ML estimates.

When Ag2CuZn in P4/mmm is calculated with ML-r2SCAN meta-GGA, the predicted VBM–CBM gap is 0.0 eV.
We ran ML-r2SCAN+rVV10 on amorphous Nb17Sb29In17As37 (remark: a learned potential made the glass) and found that its per-atom formation energy is -0.1 eV atom⁻¹.